Estimates for ideal, clean interfaces

ML-r2SCAN+rVV10 predicts that Fm-3m Ir(111) on Fm-3m HfO2(111) (remark: this method failed a lab check: work of separation) has an ideal work of separation (W_sep) of 1.39 J/m2.

ML-r2SCAN+rVV10 predicts that a SrSn₂As₂(0001)/CoSi₂(111) junction has an ideal work of separation (W_sep) of 0.98 J/m2.

ML-r2SCAN+rVV10 gives P-3m1 Co2AlSi2(11-20) on Pm-3m LuMg(100) an ideal work of separation (W_sep) of 3.16 J/m2.

ML-r2SCAN+rVV10 gives a TiSi₂(001) (Fddd)/BeTe(100) junction (remark: this method failed a lab check: work of separation) an ideal work of separation (W_sep) of 1.61 J/m2.

ML-r2SCAN+rVV10 predicts that a RuB₂(110)/LaOCl(001) junction (remark: this method failed a lab check: work of separation) has an ideal work of separation (W_sep) of 0.45 J/m2.

ML-r2SCAN+rVV10 gives a CaMgC₂O₆(101̄4)/CdAs₂(100) junction an ideal work of separation (W_sep) of 0.57 J/m2.

ML-r2SCAN+rVV10 predicts that a CoGa₃(111)/RuAl(100) junction has an ideal work of separation (W_sep) of 4.85 J/m2.

ML-r2SCAN+rVV10 gives a K(100)/PbS(100) junction (remark: this method failed a lab check: work of separation) an ideal work of separation (W_sep) of 0.39 J/m2.